Rough figures, taken from calculations and perturbed at random.

In the case of the Ge-for-Al or Ge-for-In substitution at the heterointerface of In₀.₅Al₀.₅As on (001)-oriented InP (1.43×10¹⁴ per cm²), the relative energy E_rel at the indium site in the 1st atomic plane of InP (main interface site taken as zero) from approximate DFT-HSE06 is about 0.05 eV.
The energy difference ΔE (Si site in the 2nd Si₀.₅Ge₀.₅ atomic plane minus main interfacial site) for Be in place of Ge or Si at the interface of Si0.5Ge0.5 on Si(111) (1.95×10¹⁴ per cm²) (remark: the alloy is an ordered stand-in), according to approximate DFT-HSE06, is -0.01 eV.
System: the Si-for-Al or Si-for-Ga substitution at the heterointerface of Al₀.₅Ga₀.₅As on (001)-oriented GaAs (1.56×10¹⁴ per cm²); functional: approximate DFT-r2SCAN; relative energy E_rel at the gallium site in the 1st atomic plane of Al₀.₅Ga₀.₅As (main interface site taken as zero): about -0.02 eV.
In this work, the E_rel of an interstitial in the Si₀.₅Ge₀.₅ interior vs. the main interface site for the Si₀.₅Ge₀.₅/Si(001) interface containing Br interstitials (1.69×10¹⁴ per cm²) (remark: the alloy is an ordered stand-in) at the approximate DFT-HSE06 level is 0.0 eV.
The short answer is that the approximate DFT-r2SCAN E_rel of an interstitial in the In₀.₅Ga₀.₅P interior vs. the main interface site for an interstitial copper atom at the interface of In₀.₅Ga₀.₅P grown on (001)-oriented GaAs (1.56×10¹⁴ per cm²) is 0.00 eV.
Q: What is the approximate DFT-r2SCAN E_rel of an interstitial in the InP interior vs. the main interface site for an interstitial fluorine atom at the interface of In₀.₅Al₀.₅As grown on (001)-oriented InP (1.43×10¹⁴ per cm²)? A: 0.56 eV.
The entry for In in place of Ge or Si at the interface of Si0.5Ge0.5 on Si(111) (1.95×10¹⁴ per cm²) (remark: the alloy is an ordered stand-in) records the approximate DFT-r2SCAN relative energy E_rel at the silicon site in the 1st atomic plane of Si₀.₅Ge₀.₅ (main interface site taken as zero) as -0.01 eV.
